Machine-learning estimates, not calculations

Compound, Space group, Case, Method, Result
beta-Si3N4, P63/m, In replacing a Si atom paired with substitutional Nb on the Si sublattice, surrogate HSE06, binding energy for all-neutral constituents 3.43 eV
alpha-quartz GeO2, -, Ta at a Ge site paired with a F interstitial, ML-estimated HSE06, binding energy at E_F = the host's own trapped hole's level -0.31 eV
diamond-cubic Ge, Fd-3m, nearest-neighbor pair of a Be_i interstitial and Pd replacing a Ge atom, ML-estimated HSE06, association energy for Pd_Ge(0) + Be_i(0) → Pd_Ge–Be_i(0) 1.48 eV
HfO2, Pca21, "nearest-neighbor pair of an extra, interstitial oxygen atom and yttrium substituting for hafnium", estimated HSE06, neutral complex dissociation energy 0.74 eV
wurtzite BeO, -, complex of a strontium atom occupying a beryllium lattice site and the vanadium interstitial, estimated HSE06 hybrid DFT, binding energy (positive if they attract) (Sr_Be(-2) + vanadium_i(-1) → Sr_Be–vanadium_i(-3)) 1.55 eV
2H-MoS2, -, pair made of Se on the S site and an interstitial vanadium atom, surrogate HSE06, "pair binding energy (Se_S^{0} + vanadium_i^{2+} -> (Se_S–vanadium_i)^{2+}, isolated defects minus complex) -0.04 eV"
α-Al2O3, -, complex of Y substituting for Al and a Co_i interstitial, ML-estimated HSE06, binding energy of the neutral pair 0.48 eV
wurtzite ZnO, -, interstitial Cu next to interstitial Li, estimated HSE06, binding energy (Fermi level at the valence band's top) -0.82 eV
zinc-blende GaAs, -, N on the As site paired with a Re atom occupying a Ga site, surrogate HSE06, binding energy for E_F pinned at the valence band's top -0.05 eV
monoclinic ZrO2, -, Co interstitial beside C at an O site, surrogate HSE06, binding energy (attraction positive) for C_O(-2) + Co_i(-1) → C_O–Co_i(-3) 0.33 eV
beta-Ga2O3, C2/m, C on Ga's site next to Ge on Ga's site, ML-predicted HSE06, binding energy (attraction positive) for C_Ga(+2) + Ge_Ga(+1) → C_Ga–Ge_Ga(+3) -0.38 eV
CuAu-I ordered InGaAs2, -, "C occupying one As site paired with Fe substituting for Ga at nearest-neighbour distance, an ordered alloy", surrogate HSE06, binding energy of the neutral pair 0.11 eV
cubic Y2O3, -, Zn_Y-Mn_i pair, surrogate HSE06, fixed-charge binding energy (q = +1) 1.63 eV
diamond cubic Si, Fd-3m, Sb at a site normally held by Si as a nearest neighbour of Ag on the Si sublattice, surrogate HSE06, binding energy for Ag_Si(-1) + Sb_Si(+1) → Ag_Si–Sb_Si(0) 0.76 eV
rutile TiO2, -, Y on the Ti sublattice adjacent to Ca at a site normally held by Ti, ML-HSE06, binding energy when E_F lies at mid-gap -0.17 eV
wurtzite GaN, P63mc, complex of P on the Ga sublattice and a single Ni interstitial at nearest-neighbour separation, ML-HSE06, binding energy for P_Ga(+2) + Ni_i(0) → P_Ga–Ni_i(+2) 0.29 eV